Estimated by a model fitted to DFT

ML-DFT-HSE06 run on monoclinic zirconium oxide (space group P21/c, #14), Be-for-Zr substitution adjacent to an O self-interstitial (remark: shallow levels aren't counted) finished: charge-state transition level (+/0) referenced to the VBM = 1.09 eV
ML-DFT-HSE06 run on alpha-aluminium oxide (space group R-3c, #167), Al-on-O antisite adjacent to a C-for-Al substitution (remark: shallow levels aren't counted) finished: charge-state transition level (-/2-) referenced to the VBM = 5.35 eV
ML-DFT-HSE06 run on MgO (space group Fm-3m), K on Mg's site next to Sr on Mg's site (remark: shallow levels aren't counted) finished: charge-state transition level (0/-) referenced to the VBM = 0.84 eV
ML-predicted DFT-HSE06 run on ordered Hf0.5Zr0.5O2 (space group Pc, #7), Zn-for-Zr substitution adjacent to a vacant Hf site, chemically ordered alloy (remark: shallow levels aren't counted) finished: charge-state transition level (3-/4-) referenced to the VBM = 2.17 eV
ML-estimated DFT-HSE06 run on rutile germanium oxide (space group P42/mnm, #136), interstitial F adjacent to interstitial Li (remark: shallow levels aren't counted) finished: charge-state transition level (+/0) referenced to the VBM = 0.68 eV
ML-predicted DFT-HSE06 run on bixbyite In2O3 (space group Ia-3), Li on In's site next to Ti on In's site (remark: shallow levels aren't counted) finished: charge-state transition level (0/-) referenced to the VBM = 0.9 eV
ML-predicted DFT-HSE06 run on elemental silicon (Si), B substitutional adjacent to a Mo substitutional (remark: shallow levels aren't counted) finished: charge-state transition level (+/0) referenced to the VBM = 0.85 eV
surrogate DFT-HSE06 run on 4H-carborundum, Ta-for-Si substitution adjacent to a vacant Si site (remark: shallow levels aren't counted) finished: charge-state transition level (-/2-) referenced to the VBM = 2.25 eV
ML-DFT-HSE06 run on baddeleyite-type hafnium dioxide, Br-for-O substitution adjacent to a Si-for-Hf substitution (remark: shallow levels aren't counted) finished: charge-state transition level (-/2-) referenced to the VBM = 5.63 eV
estimated DFT-HSE06 run on rutile titania (space group P42/mnm, #136), La-for-Ti substitution adjacent to a vacant O site (remark: shallow levels aren't counted) finished: charge-state transition level (+/0) referenced to the VBM = 3.13 eV
ML-DFT-HSE06 run on zinc(II) oxide (ZnO), Ge-for-Zn substitution adjacent to a P-for-O substitution (remark: shallow levels aren't counted) finished: charge-state transition level (2+/+) referenced to the VBM = 0.35 eV
ML-estimated DFT-HSE06 run on carbon (C) (space group Fd-3m, #227), interstitial Co adjacent to interstitial H (remark: shallow levels aren't counted) finished: charge-state transition level (+/0) referenced to the VBM = 1.98 eV
ML-estimated DFT-HSE06 run on monoclinic gallia, Zn-for-Ga substitution adjacent to an O self-interstitial (remark: shallow levels aren't counted) finished: charge-state transition level (0/-) referenced to the VBM = 2.09 eV
surrogate DFT-HSE06 run on hexagonal lanthanum(III) oxide, S-for-O substitution adjacent to a Sc-for-La substitution (remark: shallow levels aren't counted) finished: charge-state transition level (2+/0) referenced to the VBM = 2.12 eV
estimated DFT-HSE06 run on aluminium nitride (AlN), As-for-Al substitution adjacent to a Zn-for-Al substitution (remark: shallow levels aren't counted) finished: charge-state transition level (+/-) referenced to the VBM = 3.66 eV
surrogate DFT-HSE06 run on α-quartz silicon dioxide, Lu-for-Si substitution adjacent to a P-for-Si substitution (remark: shallow levels aren't counted) finished: charge-state transition level (+/0) referenced to the VBM = 1.04 eV